Estimated by a model fitted to DFT

We ran ML-r2SCAN+rVV10 on a Pt(111) coating on W$_{2}$C(101) (remark: this method has passed no lab check, and failed one on pairs that react) and found that its reversible work per unit area to separate the interface into two free surfaces is 4.5 J m-2.

When FePt(001) with a ScAl$_{3}$(100) overlayer is calculated with ML-r2SCAN+rVV10, the work per unit area to separate the interface into two free surfaces is 3.9 J m-2.

We ran ML-r2SCAN+rVV10 on SrBi$_{2}$O$_{4}$(100) with a TiC(100) overlayer (remark: this method failed a lab check: work of separation) and found that its work per unit area to separate the interface into two free surfaces is 0.6 J m-2.

We ran ML-r2SCAN+rVV10 on ZnAl$_{2}$S$_{4}$(111) with a SrIn$_{2}$P$_{2}$(0001) overlayer and found that its work per unit area to separate the interface into two free surfaces is 1.3 J m-2.